All results below come from a machine-learned surrogate that estimates what the named method would give; none is a calculation or measurement. Some random noise has been added.

Based on surrogate HSE, the E_b for neutral defects (positive if bound) for the (Na(Ge) + Y(Ge)) complex in zinc-blende SiGe (F4̄3m, atomically ordered alloy) is estimated at 2.8 eV.
The surrogate HSE number for the binding energy (positive if they attract) (between neutral defects) of the Te_Ge–Hf_Ge pair in diamond-cubic Ge is about 1.4 eV.
With surrogate r²SCAN, the interfacial segregation energy for interstitial O in the interfacial region of Ta₀.₇La₀.₃O₂.₂/silicon(001) (remark: an idealized interface; a learned potential made the glass) is -1.2 eV.
Q: What is the surrogate HSE association energy (energy released on pairing) for neutral pair from neutral constituents for Pd on Si's site next to interstitial vanadium in zinc-blende SiGe (F-43m, an ordered alloy)? A: 1.9 eV.
Using surrogate HSE, we find that the E_b (neutral pair from neutral constituents, energy released on pairing) for a S–Mg defect pair (Sᵢ–Mg(Ge)) in Ge is about 1.4 eV.
Modelling the In_Si substitutional defect at the interface of silicon(110) with an overlayer of Zr₅Ge₃ (remark: an idealized interface) with surrogate r²SCAN, one finds that the minimum segregation energy (interface minus semiconductor interior, at the most favourable site) is -0.96 eV.
Evaluating the binding energy (neutral pair from neutral constituents, isolated defects minus complex) for the $\mathrm{Mn_{i}}$–$\mathrm{La_{Al}}$ pair in θ-Al$_{2}$O$_{3}$ with surrogate HSE gives about 1.0 eV.
